- Li₅NIBr (Imm2): ML-r²SCAN maximum harvesting FOM (e31,f)²/(ε_0ε_r) 1.35 GPa
- Sr2Ca5CuPd2Pt (P1): ML-r²SCAN RMS Fermi velocity 4.03 ×10⁵ m/s
- BiGa(VO₄)₂ (R3m): ML-r²SCAN + SOC spin-splitting energy ΔE (CB) 48.0 meV
- yttrium monotelluride (C2/m): ML-r²SCAN+rVV10 elastic tensor component C66 30.6 GPa